A fitted model's guesses for known or invented materials

formula & space group & method & calculated density [g/cc] \\
\hline
Li$_2$Dy$_3$Hf$_2$AlC$_2$ & R$\bar{3}$m, No. 166 & ML-r2SCAN & 7.66 \\
VSiAg3HgSe6 & P-1 & ML-r²SCANh & 6.07 \\
Rb2Mo3O9(SeO3) & R3 & ML-r2SCAN & 4.19 \\
Sr2Gd2Ni3C5 & C2/m & ML-r2SCAN & 6.17 \\
Ca$_4$ZnGa$_3$ & Pmm2, No. 25 & ML-r2SCAN & 3.44 \\
SrCa$_2$Zr$_2$O$_7$ & Imm2, No. 44 & ML-r2SCAN & 4.57 \\
Sc$_3$Si$_3$B$_4$Ru & P$\bar{6}$m2, No. 187 & ML-r²SCAN+rVV10 & 4.36 \\
Nd$_3$CoO$_6$ & Cmc2$_1$, No. 36 & ML-r²SCANh & 6.66 \\